Machine-learning estimates, not calculations

We ran ML-predicted r²SCAN+rVV10 on hexagonal Cd(0001) deposited on cubic Ti3AlN(111) and found that its work of separation is 2.2 J/m².